crystal  space group  case  method  surface energy γ [J/m^2]
Sr4Zr3O10  Fmm2, no. 42  (010) face  ML-DFT-r2SCAN  0.97